All results below come from a machine-learned surrogate that estimates what the named method would give; none is a calculation or measurement. Some random noise has been added.

For a nearest-neighbor Li_Ge–La_Ge pair in diamond-cubic Ge (Fd-3m), the ML-HSE binding energy (positive if they attract) (between neutral defects) is 2.6 eV.
According to ML-r2SCAN+rVV10, the work of separation after relaxation for the Ru(0001)-on-B-type pentoxide-structured Nb2O5(111) interface carrying Zr at 7.9 atoms per nm² (remark: this method failed a lab check: a work of adhesion's change between two substrates) equals 3.6 J/m^2.
Within ML-r2SCAN+rVV10, the impurity-modified work of separation for the interface between RuAl(110) and Sr-terminated orthorhombic perovskite-structured SrHfO3(101) containing N at 10.5 atoms per nm² (remark: this method failed a lab check: a work of adhesion's change between two substrates) comes to 0.8 J/m^2.
For Bi on O's site next to interstitial Au in HfZrO4 (Pc, an ordered alloy), we find the ML-HSE binding energy (positive if they attract) (between neutral defects) to be 1.6 eV.
ML-r2SCAN+rVV10 relaxed interfacial work of separation for Li(110) on wurtzite-structured AlN(11-20) with a sheet density of 3.7e14 Zr atoms per cm² where the two meet (remark: this method failed its lab check): about 1.97 J/m^2.
For the Cu_Ti–V_Ti center in rutile (TiO2), the complex binding energy (isolated defects minus complex) for neutral pair from neutral constituents at the ML-HSE level of theory is -0.3 eV.
Going by ML-HSE, the binding energy (positive if they attract) (between neutral defects) for Ni at an interstitial site complexed with C incorporated on the Se sublattice in 2H-tungsten(IV) selenide should be 1.7 eV.
Here the binding energy (positive if they attract) (between neutral defects) for a H-on-O substitution neighboring a Ni interstitial in monoclinic hafnium(IV) oxide (P2_1/c) is given by ML-HSE as 2.4 eV.
If you need the best-site segregation energy for the K/Si(111) interface with Ga occupying one Si site (remark: an idealized interface), ML-r²SCAN gives -0.5 eV.
The table lists the ML-HSE pairing energy for neutral pair from neutral constituents (positive = bound) for the Ni<sub>i</sub>–Zr<sub>i</sub> pair in bromellite (BeO) as 1.1 eV.
Applied to HfRh3 (relaxed from COD 1537856) on Si(111) with the Se-on-Si substitution at the interface (remark: an idealized interface), ML-r²SCAN gives the interface segregation energy as -1.6 eV.
With ML-r²SCAN, the interface segregation energy for the ScSi/Si(111) interface with the Co interstitial (remark: an idealized interface) is -2.0 eV.
The ML-r²SCAN relaxed separation work (lower of the values for leaving the impurity on the film or on the substrate) for Sn(100) on B-terminated aluminium diboride-structured ZrB2(0001) with F at 3/4 monolayer coverage between them (remark: not checked against measurements) is 1.2 J/m^2.
With the ML-r²SCAN functional, the relaxed separation work for the Na(110)/rock salt-structured BaO(001) interface with Cl impurities at 6.6e14 cm⁻² (remark: not checked against measurements) works out to 0.9 J/m^2.
With the ML-HSE functional, the total binding energy (fully separated minus clustered, neutral charge states throughout) for a complex of one vacancy and one Ga and one N on adjoining lattice sites in Ge works out to 2.3 eV.
Turning to α-MoB-structured WB(110) coated with NiAl(110), with S at 0.83 monolayer coverage at the boundary (remark: this method has passed no lab check, and failed one on pairs that react), the ML-r2SCAN+rVV10 relaxed separation energy per unit area amounts to 2.0 J/m^2.
Applied to a single Ti interstitial placed at the a-SnO2-on-Si(100) interface (remark: an idealized interface; a learned potential made the glass), ML-r²SCAN gives the segregation energy as -2.9 eV.
The ML-r²SCAN result for the segregation energy of the Hf interstitial at the interface between Hf5Ge3 (Mn5Si3 type) and Si(100) (remark: an idealized interface) is -3.0 eV.
